At the ML-r²SCAN level, monoclinic MoHoO4F (C2/m, no. 12) (T = 300 K) shows an isotopically pure κ_ph of 2.2 W/m-K.

According to ML-r²SCAN, Sb4Se3Te3 (Pmc21) has an ε_∞ (r2SCAN) of 21.

According to ML-r²SCAN+rVV10 with HSE06 band edges, sodalite-type Ca4Al6O13(100) contacted by fcc Cu(100) (remark: this method failed a lab check) has a φ_Bn of 1.8 eV.

At the ML-r²SCAN level, orthorhombic Ir5VTi6 (Immm, no. 71) shows a bulk modulus of 230 GPa.